Estimates from a network trained on simulations for real and hypothetical materials.

Q: What does ML-r2SCAN on a learned potential's paths give for O migration by the vacancy mechanism in ZnAl2O4 in Fd-3m (charge: -2, path: the easiest)?
A: The migration energy is 1.4 eV.

Q: What does ML-r2SCAN on a learned potential's paths give for oxygen diffusion via vacancies in barium ruthenate (BaRuO₃) in Pnma (path: the easiest)?
A: The migration energy is 1.7 eV.

Q: What does ML-r2SCAN on a learned potential's paths give for aluminum diffusion via vacancies in spinel HgAl₂S₄ (ion charge: 1, path: the easiest)?
A: The migration energy is 1.3 eV.

Task: estimate the ML-HSE06 on a learned potential's paths result for beryllium diffusion via vacancies in beryllium sulfide (BeS) in F4̄3m (ion charge: 2, path: the easiest).
Answer: migration energy 1.7 eV

Task: estimate the ML-r2SCAN on a learned potential's paths result for carbon diffusion via vacancies in Ta₅Mo₂CN₃ in P6₃22 (path: the easiest).
Answer: migration energy 3.9 eV

Q: What does ML-r2SCAN on a learned potential's paths give for interstitial silver (Agᵢ) diffusion in 3C-silver (path: the easiest)?
A: The migration energy is 0.0 eV.

Task: estimate the ML-HSE06 on a learned potential's paths result for interstitial sulfur (Sᵢ) diffusion in ordered CdTe₀.₂₅S₀.₇₅ in P4̄3m (path: the easiest).
Answer: migration energy 0.6 eV

Q: What does ML-HSE06 on a learned potential's paths give for Se migration by the interstitial mechanism in Be2HgTeSe2 in P4/mmm (path: the easiest)?
A: The migration energy is 0.4 eV.

Task: estimate the ML-r2SCAN on a learned potential's paths result for interstitial barium (Baᵢ) diffusion in Ba₆TbSmRh₂O₁₂ in R3̄c (ion charge: 2, path: the easiest).
Answer: migration energy 0.4 eV

Q: What does ML-r2SCAN on a learned potential's paths give for Ta migration by the vacancy mechanism in Ta3Ir in Pm-3n (path: the easiest)?
A: The migration energy is 1.3 eV.

Q: What does ML-HSE06 on a learned potential's paths give for sulfur diffusion via vacancies in Sc₆Te₂S in C2/m (ion charge: -2, path: the easiest)?
A: The migration energy is 2.7 eV.

Q: What does ML-r2SCAN on a learned potential's paths give for selenium diffusion via vacancies in NiCo₂Se₄ in Fd3̄m (path: the easiest)?
A: The migration energy is 1.3 eV.

Q: What does ML-r2SCAN on a learned potential's paths give for interstitial ruthenium (Ruᵢ) diffusion in RuRh₃Pt₄ in C2/m (path: the easiest)?
A: The migration energy is 0.7 eV.

Q: What does ML-r2SCAN on a learned potential's paths give for interstitial beryllium (Beᵢ) diffusion in Be₁₀Ge₁₀Sb₁₅As₂P₃ in P2₁ (ion charge: 2, path: the easiest)?
A: The migration energy is 0.5 eV.

Q: What does ML-HSE06 on a learned potential's paths give for potassium diffusion via vacancies in K₂Rb₂AgGeAs₃ in P4/mmm (ion charge: 3, path: the easiest)?
A: The migration energy is 0.4 eV.

Task: estimate the ML-r2SCAN+U on a learned potential's paths result for gadolinium diffusion via vacancies in Gd₂CoHfO₆ in P2₁/c (ion charge: 3, path: the easiest).
Answer: migration energy 3.4 eV

Task: estimate the ML-r2SCAN on a learned potential's paths result for Y migration by the interstitial mechanism in Nb2Ta2Y3 in C2/m (path: the easiest).
Answer: migration energy 0.3 eV

Task: estimate the ML-r2SCAN on a learned potential's paths result for phosphorus diffusion via vacancies in orthorhombic Ba₂SiP₄ (path: the easiest).
Answer: migration energy 0.9 eV

Q: What does ML-r2SCAN on a learned potential's paths give for tantalum diffusion via vacancies in Ta₅Ge₃ in P6₃/mcm (path: the easiest)?
A: The migration energy is 2.2 eV.

Task: estimate the ML-r2SCAN on a learned potential's paths result for interstitial thorium (Thᵢ) diffusion in MgThN₂ in Pnma (ion charge: 3, path: the easiest).
Answer: migration energy 1.3 eV

Task: estimate the ML-r2SCAN on a learned potential's paths result for oxygen diffusion via vacancies in tetragonal SRO in I4/mcm (path: the easiest).
Answer: migration energy 1.9 eV

Q: What does ML-HSE06 on a learned potential's paths give for magnesium diffusion via vacancies in Mg₂ZnS₃ in Fdd2 (ion charge: 2, path: the easiest)?
A: The migration energy is 0.8 eV.

Q: What does ML-r2SCAN on a learned potential's paths give for S migration by the interstitial mechanism in LiBe2BS4 in I-4 (path: the easiest)?
A: The migration energy is 0.4 eV.

Task: estimate the ML-HSE06 on a learned potential's paths result for magnesium diffusion via vacancies in Mg₃MoN₄ in Pmn2₁ (ion charge: 2, path: the easiest).
Answer: migration energy 1.2 eV